Surrogate-model predictions.

ML-r2SCAN run on RhTi on top of amorphous Al2O3 (remark: a learned potential made the glass; this method failed a lab check) finished: effective work function = 4.00 eV
ML-r2SCAN run on Nb3Hf on amorphous SiO2 (remark: a learned potential made the glass; this method failed a lab check) finished: effective work function = 3.85 eV
ML-r2SCAN run on SiW on amorphous Al2O3 with 4.5 O/nm² between them (remark: a learned potential made the glass; this method failed a lab check) finished: effective work function = 4.61 eV
ML-r2SCAN run on In3Ru on amorphous ZrO2 with 7 O/nm² between them (remark: a learned potential made the glass; this method failed a lab check) finished: effective work function = 4.67 eV
ML-r2SCAN run on Ni3Pt on top of amorphous Al2O3 (remark: a learned potential made the glass; this method failed a lab check) finished: effective work function = 4.69 eV
ML-r2SCAN run on crystalline Ag3Ta on top of amorphous Al2O3 (remark: a learned potential made the glass; this method failed a lab check) finished: effective work function = 4.14 eV
ML-r2SCAN run on Zn3V on amorphous ZrO2 (remark: a learned potential made the glass; this method failed a lab check) finished: effective work function = 3.92 eV
ML-r2SCAN run on Mg3W on top of amorphous HfO2 (remark: a learned potential made the glass; this method failed a lab check) finished: effective work function = 3.30 eV
ML-r2SCAN run on Sc3Hf on top of amorphous ZrO2, with 4.5 interfacial O atoms per nm² (remark: a learned potential made the glass; this method failed a lab check) finished: effective work function = 3.50 eV
ML-r2SCAN run on FeZr on amorphous Al2O3 (remark: a learned potential made the glass; this method failed a lab check) finished: effective work function = 3.59 eV
ML-r2SCAN run on crystalline Ta3ScN4 on top of amorphous HfO2 (remark: a learned potential made the glass; this method failed a lab check) finished: effective work function = 4.08 eV
ML-r2SCAN run on IrNb3 on top of amorphous Al2O3 (remark: a learned potential made the glass; this method failed a lab check) finished: effective work function = 3.94 eV